crystal	space group	system	functional	remark	result
3C-SiC–a-Hf0.6Ga0.4O1.1N0.47 interface	-	-	ML-r2SCAN with hybrid band edges	a learned potential made the glass; this method failed a lab check	conduction-band offset ΔEc (Hf0.6Ga0.4O1.1N0.47 minus 3C-SiC) 1.50 eV
(Ba,Li)Ox-inserted amorphous SiO2/HfO2 (inserted cations: 75% Ba, 25% Li)	-	-	ML-r2SCAN meta-GGA	a learned potential made the glass; this method failed a lab check; the HfO2 is largely crystalline	ΔVt -1.304 V
In0.25Ga0.75As0.75Sb0.25/In0.5625Al0.4375As0.125P0.875 heterojunction on InP(110)	-	-	ML-HSE06 + spin-orbit coupling	this method failed a lab check	ΔEc (In0.5625Al0.4375As0.125P0.875 relative to In0.25Ga0.75As0.75Sb0.25) 0.49 eV
Ta with Br in solid solution (550 K)	-	-	ML-r2SCAN meta-GGA	-	free energy of grain boundary segregation -1.57 eV
mercury aluminum silicide (Hg3Al20Si3)	Pm-3n, no. 223	-	ML-r2SCAN meta-GGA	-	bulk modulus B0 81 GPa
C17H11Cl2N3O	P-1, no. 2	-	ML-r2SCAN+rVV10	-	CBM effective mass 6.7 m_0
cobalt silicide (CoSi7)	I-42m, no. 121	-	ML-r2SCAN, quasi-harmonic to first order	-	αV/3 at room temperature (r2SCAN) 5.0 ppm/°C
Pt with Be in solid solution (900 K)	-	-	ML-r2SCAN meta-GGA	-	free energy of grain boundary segregation -0.36 eV
Dy2Rh2Pb intermetallic	P4/mbm, no. 127	neutral Pb monovacancy, Pb-rich	ML-r2SCAN meta-GGA	-	defect formation energy 2.22 eV
thallium silver zinc sulfide (TlAgZn14S16)	Pna21, no. 33	-	ML-r2SCAN+rVV10	-	shear modulus μ 29.8 GPa
CHo2N2O2	P63, no. 173	-	ML-r2SCAN, without spin-orbit coupling, over all directions	-	CBM effective mass 1.13 m_0
hafnium vanadium carbide (Hf3V5C4)	Pmc21, no. 26	-	ML-r2SCAN meta-GGA	-	shear modulus μ 131 GPa
Nb2Co2InBi intermetallic	I-42d, no. 122	-	ML-r2SCAN+rVV10	-	bulk modulus B0 161 GPa
BaBi6Ca4La6Sb4Sn2	P31m, no. 157	-	ML-GGA-PBEsol	-	bulk modulus B0 46.2 GPa
copper scandium nitride (CuSc7N8)	Pmmm, no. 47	-	ML-r2SCAN meta-GGA	-	E_form -1.79 eV/atom
film of tetragonal AlInP2(112) [zincblende (110)] on hexagonal LaSeF(10-12), fit 2	-	-	ML-r2SCAN+rVV10 with HSE06 band edges	-	ΔEv (AlInP2 relative to LaSeF) 0.86 eV
PdGa3Si4	Amm2	-	ML-r2SCAN meta-GGA	-	ρ(300 K) 30.9 micro-ohm cm
amorphous B1S0.33N0.78 on 4H-SiC	-	-	ML-r2SCAN with hybrid band edges	a learned potential made the glass; this method failed a lab check	conduction-band offset ΔEc (B1S0.33N0.78 minus 4H-SiC) 2.15 eV
praseodymium aluminum oxide (PrAlO3)	Pnma, no. 62	-	ML-r2SCAN, quasi-harmonic to first order	-	αV/3 at room temperature (r2SCAN) 7.5 ppm/°C
BCrO3	Pca21, no. 29	-	ML-r2SCAN meta-GGA	-	static dielectric constant ε0 8.8
thallium mercury iodide (Tl4HgI6)	P4/mnc, no. 128	-	ML-HSE06 hybrid DFT	-	estimated E_gap 2.02 eV
HfMnO8Sb2	Cmmm, no. 65	Hf–Mn antisite pair, charge: 0	ML-r2SCAN meta-GGA	-	total energy change on exchanging the positions of two nearby atoms 0.07 eV
barium iron indium oxide (Ba2FeInO5)	Imma, no. 74	(112) surface plane	ML-r2SCAN meta-GGA	-	ionization energy 4.44 eV
rubidium sodium copper oxide (Rb4NaCuO3)	C2/m, no. 12	-	ML-r2SCAN+rVV10	without LO-TO splitting	ω_max(Γ) 614 1/cm